According to ML-r2SCAN+rVV10 with HSE06 band edges, Li on Cd's site in CdTe [P63mc] (in the growth that favours it most) (remark: further charges may be stable) has a formation energy (charge 0, Fermi level at VBM) of 0.9 eV.